Estimates, from a fitted model

Each compound, then its ML-estimated thermal conductivity λ [W m⁻¹ K⁻¹]
Zn0.58Mg0.42Se: 3.86
BrOY: 3.88
BaCo4In6LaS16: 1.14
Hg0.3Cd0.7Te: 1.17
Cu0.8Mn0.2I: 1.42
Zr2AsSe: 10.4
Zr1.12Ir0.98Sb0.18In0.72: 5.7
Na2O5: 2.09
AgCsS: 0.61
Li2Cd3Te4: 1.24
Ce0.9La0.1S1.9: 1.49
Nb4.77Te3.76Se0.24: 3.97
Nb4SnTe4: 1.27
BaRb2S2: 1.37
S5Sm2: 1.57
GeC0.9N0.1 (F-43m): 63
Zn0.06Be0.94Se: 26.3
KLu7S11: 2.33
Br12CeMn2O24Tl5: 1.12
N2O11Pb6Se2Zr2: 0.84
O4RbTiY: 1.97
Cs2I18Nb6Pb (R-3): 0.68
tellurium tetrabromide (TeBr4): 0.54
Ge2Mg3Te6: 1.36
ZrPbSe3: 0.87
Bi3GdO10Sr4 (Cm): 1.07
Nd10Se18.5O0.5: 1.34
RbTeTl: 0.57
BiFSe3SnSr: 0.59
Bi2Cl3I6Rb3: 0.236
As2K2S7: 1.38
BiEuFPbS3: 0.73